Estimated by a model fitted to DFT

cubic LaPb3(100)/orthorhombic Cs2P3(001) junction by ML-predicted r²SCAN+rVV10 (remark: this method failed a lab check: work of separation) → work of interfacial separation 0.4 J/m^2
K(110) on MoB(112) (α-MoB structure) by ML-predicted r²SCAN+rVV10 (remark: this method has passed no lab check, and failed one on pairs that react) → work of separation (WoS) 1.2 J/m^2
Pm-3m ZrIr3(111) on P63/mmc Zn(0001) by ML-predicted r²SCAN+rVV10 → work of interfacial separation 3.1 J/m^2
P63/mmc Ru(0001) on Pnma CaTiO3(010) by ML-predicted r²SCAN+rVV10 (remark: this method failed a lab check: work of separation) → work of interfacial separation 1.8 J/m^2